Machine-learning estimates, not calculations

At the estimated r²SCAN+rVV10 level, Fddd TiSi2(001) on P63/mmc Sr(10-10) shows a work of separation of 1.6 J/m².

According to estimated r²SCAN+rVV10, Pm-3m CsBr(110) covered by Pm-3m VIr3(110) (remark: this method failed a lab check: work of separation) has a work of separation of 0.7 J/m².

According to estimated r²SCAN+rVV10, Pm-3m YPd3(110) on P6/mmm LaCu2(10-11) has a work of separation of 3.3 J/m².

According to estimated r²SCAN+rVV10, F-43m ThNiSn(110) covered by Cmcm CaAg(001) (remark: this method failed a lab check: work of separation) has a work of separation of 1.7 J/m².

At the estimated r²SCAN+rVV10 level, P-3m1 Ta2C(01-11) on P63/mmc WSe2(0001) (remark: this method failed a lab check: work of separation) shows a work of separation of 1 J/m².

At the estimated r²SCAN+rVV10 level, P6/mmm LaZn5(10-10) covered by Fm-3m Ca(111) shows a work of separation of 1.8 J/m².

At the estimated r²SCAN+rVV10 level, I4/mcm SrS2(001) covered by Cmc21 MoP2(010) (remark: this method failed a lab check: work of separation) shows a work of separation of 1.1 J/m².

At the estimated r²SCAN+rVV10 level, Pa-3 PdAs2(110) covered by Pm-3m NbO(110) shows a work of separation of 2.9 J/m².

According to estimated r²SCAN+rVV10, P21 Te2O5(100) covered by I41/amd Sn(110) (remark: this method failed a lab check: work of separation) has a work of separation of 1.8 J/m².

According to estimated r²SCAN+rVV10, P63/mmc Zn(0001) covered by P6/mmm LaZn5(0001) has a work of separation of 2 J/m².

According to estimated r²SCAN+rVV10, P-3m1 CaZn2As2(10-11) covered by P4/nmm LaSF(101) has a work of separation of 0.7 J/m².

According to estimated r²SCAN+rVV10, Pnma BiCuS2(001) covered by I4/mmm In(001) (remark: this method failed a lab check: work of separation) has a work of separation of 0.6 J/m².

According to estimated r²SCAN+rVV10, Pbcn MgTe2O5(010) covered by Pm-3n Mo3Ga(111) (remark: this method failed a lab check: work of separation) has a work of separation of 2.2 J/m².

At the estimated r²SCAN+rVV10 level, Pm-3m RuAl(110) on Cmcm SrSn(001) shows a work of separation of 2 J/m².

According to estimated r²SCAN+rVV10, Pm-3m KZnF3(100) covered by Immm RbO(001) has a work of separation of 0.4 J/m².

According to estimated r²SCAN+rVV10, Cu3Au(111) on LiTaO3(10−10) (lithium niobate structure) (remark: this method failed a lab check: a work of adhesion's change between two substrates) has a work of separation of 0.9 J/m².